# Values estimated by a neural network

Cs8AgTl3In8 in R-3c | ML-r2SCAN | high-frequency dielectric constant ε_∞ (r2SCAN) 9.8
SrNi2F6 in P4_2/mnm | ML-HSE06 | electronic part of the relative permittivity (ε_el) 2.20
NaPdSn2F11 in C2/m | ML-HSE06 | electronic part of the relative permittivity (ε_el) 2.14
BeHgGe2P4 in I-4 | ML-r²SCANh | electronic part of the relative permittivity (ε_el) 10.9
CaPtO3 in Pnma | ML-r2SCAN | electronic part of the relative permittivity (ε_el) 9.2
NaIn5Ag2TeS8 in Pnma | ML-HSE06 | electronic part of the relative permittivity (ε_el) 6.97
ZnIn2GeN4 in I-42m | ML-r2SCAN | electronic part of the relative permittivity (ε_el) 7.09
NaYW2O8 in I-4 | ML-HSE06 | electronic part of the relative permittivity (ε_el) 3.61
Sr3TiV2S9 in C2 | ML-HSE06 | electronic part of the relative permittivity (ε_el) 8.4
Ba4Fe4O11 in I4/mmm | ML-HSE06 | electronic part of the relative permittivity (ε_el) 6.80
Sr3CaYGa3O16 in R3 | ML-r2SCAN | electronic part of the relative permittivity (ε_el) 3.20
In7Te10 in R32 | ML-HSE06 | electronic part of the relative permittivity (ε_el) 8.00